Predictions of a model fitted to DFT.

melt-quenched amorphous SiScTaOx (Si:Sc:Ta = 54:29:17) by ML-HSE06 (remark: a learned potential made the glass) => predicted gap with tail states 5.31 eV
amorphous Y0.49Ta0.34La0.17O1.84 by ML-HSE06 (remark: a learned potential made the glass) => predicted gap with tail states 4.99 eV
amorphous Te0.52As0.33S0.09Ge0.06 by ML-HSE06 (remark: a learned potential made the glass) => predicted electronic band gap ignoring tail states 1.46 eV
amorphous S0.57Si0.31Ge0.12 by ML-r²SCAN+D3 (remark: a learned potential made the glass) => predicted electronic band gap ignoring tail states 2.38 eV
amorphous germanium lanthanum yttrium oxynitride (Ge0.57La0.4Y0.03O0.892N0.595) by ML-r2SCAN (remark: a learned potential made the glass) => predicted gap with tail states 2.86 eV
amorphous Se0.61Ge0.21S0.18 by ML-r²SCAN+D3 (remark: a learned potential made the glass) => predicted electronic band gap ignoring tail states 1.91 eV
amorphous Ge32As13Se35Te20 by ML-r²SCAN+D3 (remark: a learned potential made the glass) => predicted electronic band gap ignoring tail states 1.25 eV
amorphous aluminum lanthanum oxynitride (Al0.8La0.2O1.369N0.087) by ML-r2SCAN (remark: a learned potential made the glass) => predicted gap with tail states 3.59 eV